# Estimates from a network trained on simulations for real and hypothetical materials (not simulated directly)

With ML-r2SCAN, we obtain for Ba2Ti2Al (P-3m1) a plasma frequency of 2.09 eV. With ML-r2SCAN, we obtain for V4FeIr5 (P4/mmm) a plasma frequency of 5.31 eV. With ML-r2SCAN, we obtain for VPt6Zn (P4/mmm) a plasma frequency of 4.08 eV. With ML-r2SCAN, we obtain for Zr8Ti6B4As2C7 (P3m1) a plasma frequency of 2.66 eV. Calculations on Y2ZnGa3 (Cm) with ML-r2SCAN yield a plasma frequency of 3.75 eV. Calculations on NaMnGe (P4/nmm) with an ML model of the bands' velocities (r2SCAN, with PBEsol's spin-orbit correction) yield an unscreened plasma frequency ω_p from the r²SCAN functional of 1.46 eV. With ML-r2SCAN, we obtain for Zr2Ta3Si4 (P21/c) a plasma frequency of 3.32 eV. With ML-r2SCAN, we obtain for Ti6MoIr5 (Cmmm) a plasma frequency of 4.25 eV. Calculations on Mg6PdSn (P4/mmm) with ML-r2SCAN yield a plasma frequency of 5.99 eV. With ML-r2SCAN, we obtain for HfSc6TaN8 (Pm-3m) an unscreened plasma frequency ω_p from the r²SCAN functional of 5.02 eV. With ML-r2SCAN, we obtain for V2HfZrAs4 (P2/m) a plasma frequency of 2.36 eV. With ML-r2SCAN, we obtain for CaLaAuSi3 (Fmmm) a plasma frequency of 3.01 eV. Calculations on SrCrTaNi2 (I-4m2) with ML-r2SCAN yield a plasma frequency of 2.77 eV. With ML-r2SCAN, we obtain for La2Sc4Ga24Cu3 (P4/mmm) a plasma frequency of 4.31 eV. Calculations on Mg3ZnAl (R32) with ML-r2SCAN yield a plasma frequency of 6.13 eV. With ML-r2SCAN, we obtain for TiFe4Al (F-43m) a plasma frequency of 3.44 eV.